Every entry in this file is a machine-learned estimate of what the listed functional would return, not a calculated or measured result. Some random noise has been added.

For reference, the surrogate r²SCAN best-site segregation energy (interface minus semiconductor interior) for a single Sc interstitial at an interface site in the a-Al0.6Nd0.4O1.5/Si(001) stack (remark: an idealized interface; a learned potential made the glass) is about -1.9 eV.
If surrogate r²SCAN is used for Al occupying one Si site at the Si(111) face beneath a layer of Hf5Ge3 (remark: an idealized interface), the resulting minimum segregation energy (interface minus semiconductor interior, at the most favourable site) is -1.2 eV.
Question: For interstitial F in the interfacial region of Ta5Si3 (relaxed from COD 1528331)/Si(111) (remark: an idealized interface), what is the dopant segregation energy (best interface site relative to the semiconductor interior, negative if the interface is preferred) in surrogate r²SCAN? Answer: -1.09 eV.
Estimated interfacial segregation energy for Li at an interstitial site at the junction of a-Nb2O5 and Si(001) (remark: an idealized interface; a learned potential made the glass) (surrogate r²SCAN): about -1.85 eV.
The table lists the surrogate r²SCAN interfacial segregation energy for one Mo atom in an interstitial position at the buried interface of LaGe-covered Si(110) (remark: an idealized interface) as -2.7 eV.
Property: dopant segregation energy (positive if the dopant prefers the semiconductor interior to every interface site); system: one Si atom in place of a host Ge atom at the Ge(111) face beneath a layer of Ag (fcc) (remark: an idealized interface); surrogate r²SCAN value: about 0.0 eV.
Property: interfacial segregation energy; system: substitutional Zn on the Si site at the boundary between Si(001) and a film of Eu (remark: an idealized interface); surrogate r²SCAN value: -2.32 eV.
Within surrogate r²SCAN, the interfacial segregation energy (energy at the preferred interface site, taking the semiconductor interior as zero) for the Sn_Si substitutional defect at the interface between CuAl and Si(111) (remark: an idealized interface) comes to -0.2 eV.
The surrogate r²SCAN result for the minimum segregation energy (interface minus semiconductor interior, at the most favourable site) of the In-on-Si substitution at the a-Si0.9Ge0.1O2/Si(001) interface (remark: an idealized interface; a learned potential made the glass) is -0.8 eV.
